Surrogate-model predictions

## Pm-3m YbHg(110) on Im-3m Fe(100)
ML-estimated r2SCAN+rVV10 results
work of interfacial separation: 2.23 J/m^2

## KSmS2(0001) covered by ZrSi(001)
ML-estimated r2SCAN+rVV10 results
remark: this method failed a lab check: work of separation
work of interfacial separation: 0.24 J/m^2

## SiO2(100) (P41212) covered by NaTlO2(10-14)
ML-estimated r2SCAN+rVV10 results
work of interfacial separation: 2.04 J/m^2

## LiGa(110) covered by ScRh3(110)
ML-estimated r2SCAN+rVV10 results
work of interfacial separation: 3.42 J/m^2

## P63/mmc TiSe(10-10) on P-4m2 CdZnTe2(100) [zincblende (110)]
ML-estimated r2SCAN+rVV10 results
remark: this method failed a lab check: work of separation
work of interfacial separation: 0.36 J/m^2

## Zr(0001) covered by BaAg5(11-21)
ML-estimated r2SCAN+rVV10 results
work of interfacial separation: 2.38 J/m^2

## InSb(110) covered by YMg(110)
ML-estimated r2SCAN+rVV10 results
remark: this method failed a lab check: work of separation
work of interfacial separation: 1.66 J/m^2

## Ag2O(110) covered by Re(0001)
ML-estimated r2SCAN+rVV10 results
remark: this method failed a lab check: work of separation
work of interfacial separation: 3.38 J/m^2

## Cr3C(010) covered by Na(111)
ML-estimated r2SCAN+rVV10 results
work of interfacial separation: 1.5 J/m^2

## Pa-3 PdSb2(111) on P-3m1 PtS2(0001)
ML-estimated r2SCAN+rVV10 results
remark: this method failed a lab check: work of separation
work of interfacial separation: 0.88 J/m^2

## Na(110) covered by WB(001)
ML-estimated r2SCAN+rVV10 results
work of interfacial separation: 1.63 J/m^2

## MgSc2S4(100) covered by BaSe(100)
ML-estimated r2SCAN+rVV10 results
work of interfacial separation: 0.42 J/m^2

## BaGeF6(10-10) covered by HfN(100)
ML-estimated r2SCAN+rVV10 results
remark: this method failed a lab check: work of separation
work of interfacial separation: 1.45 J/m^2

## RbAlF4(100) covered by α-W(110)
ML-estimated r2SCAN+rVV10 results
remark: this method failed a lab check: work of separation
work of interfacial separation: 0.55 J/m^2

## La2O2S(0001) covered by cubic HfO2(111)
ML-estimated r2SCAN+rVV10 results
work of interfacial separation: 1.01 J/m^2

## Mg(0001) bonded to antifluorite-type Li2O(111)
ML-estimated r2SCAN+rVV10 results
remark: this method failed a lab check: a work of adhesion's change between two substrates
work of separation (WoS): 0.28 J/m^2